Estimated by a model fitted to DFT

monoclinic ZrO2, Fe(i)^+4 / ML-r2SCAN / long-range migration barrier 2.72 eV
AlN (space group P63mc), Ar(i) carrying total charge 0, wurtzite / ML-estimated HSE06 / rate-limiting migration barrier 0.89 eV
TiSi2, vacancy-mediated O_Si (V_Si partner), C54 / surrogate r2SCAN / long-range migration barrier 1.11 eV
CoSi2 (space group Fm-3m), Zr on the Si site paired with a Si vacancy, fluorite-type / estimated r2SCAN / migration energy 2.21 eV